Surrogate-model predictions

Compound, Functional, Remark, W_sep [J/m^2]
Pm-3m ThRh3(110) on Fm-3m Al(111), estimated r2SCAN+rVV10, -, 4.73
Au(110) grown on Th(100), estimated r2SCAN+rVV10, -, 3.61
NaMgF3(001) grown on Ga2AsP(112) [zincblende (110)], estimated r2SCAN+rVV10, -, 0.84
SbI3(0001) grown on BeF2(10-11), estimated r2SCAN+rVV10, -, 0.19
HfMo2(100) grown on LaRh2(100), estimated r2SCAN+rVV10, -, 5.3
Pnma YScO3(100) on P21/c LaTaO4(001), estimated r2SCAN+rVV10, -, 1.63
Y3TaO7(010) grown on SrWO4(001), estimated r2SCAN+rVV10, -, 1.29
Fm-3m Fe3Si(111) on P21/m Pt6Si5(001), estimated r2SCAN+rVV10, -, 3.94
MgB7(010) grown on SrF2(110), estimated r2SCAN+rVV10, -, 1.72
LaCd(100) grown on PrHg(110), estimated r2SCAN+rVV10, -, 1.71
rhombohedral Al2O3(01-12) grown on MgV2O6(001), estimated r2SCAN+rVV10, -, 1.7
TiSi2(021) [Cmcm] grown on CsAuCl3(001), estimated r2SCAN+rVV10, this method failed a lab check: work of separation, 0.31
Mo3B2(110) grown on MgTe(10-10), estimated r2SCAN+rVV10, this method failed a lab check: work of separation, 1.69
Mo(110) on Si3N4(0001) (α-silicon nitride structure), estimated r2SCAN+rVV10, this method failed its lab check, 3.07
Zr(0001) on CoSi(110) (FeSi structure), estimated r2SCAN+rVV10, "this method has passed no lab check, and failed one on pairs that react", 3.9
Ti(0001) grown on Sr2Si(100), estimated r2SCAN+rVV10, this method failed a lab check: work of separation, 1.62
Hf2S(10-12) grown on WTe2(001), estimated r2SCAN+rVV10, -, 1.73
Fm-3m Al(100) on Pm-3m HfRu(110), estimated r2SCAN+rVV10, -, 3.54
AlB2-type YSi2(11-20) grown on TiAlN2(001) [rock salt (100)], estimated r2SCAN+rVV10, -, 1.59
NiBr2(0001) grown on CdZnTe2(001) [zincblende (100)], estimated r2SCAN+rVV10, -, 0.23
Cmcm ZrSi(010) on P4/nmm LaCuOSe(100), estimated r2SCAN+rVV10, this method failed a lab check: work of separation, 1.12
TaSb2(001) grown on Ni3Se2(01-12), estimated r2SCAN+rVV10, -, 2.27
CaCd2As2(0001) grown on KErS2(10-14), estimated r2SCAN+rVV10, -, 0.69
Fm-3m TiC(100) on Fm-3m Rh(110), estimated r2SCAN+rVV10, -, 3.41
YGe3(010) grown on monoclinic HfZrO4(001) [ferroelectric hafnia (100)], estimated r2SCAN+rVV10, this method failed a lab check: work of separation, 1.61
1T'-MoTe2(001) grown on HfTe3(001), estimated r2SCAN+rVV10, -, 0.3
VNi3(112) grown on SnNb2O6(001), estimated r2SCAN+rVV10, this method failed a lab check: work of separation, 1.99
Gd2BiO2(001) grown on IrGe(001), estimated r2SCAN+rVV10, -, 2.82
InTe(110) grown on Ba3SnO(110), estimated r2SCAN+rVV10, -, 1.2
YMg(100) grown on YRh2(111), estimated r2SCAN+rVV10, -, 3.12
Pnma SrHfO3(010) on Pm-3m KTaO3(110), estimated r2SCAN+rVV10, -, 1.32
CaAg(001) grown on Fe4N(100), estimated r2SCAN+rVV10, -, 2.43